Rough figures, taken from calculations and perturbed at random

{"formula": "wurtzite GaN", "case": "complex formed by a Li-for-Ga substitution and an interstitial H atom", "xc": "approximate DFT-HSE06", "(+/0) thermodynamic transition level above the valence band edge [eV]": 0.11}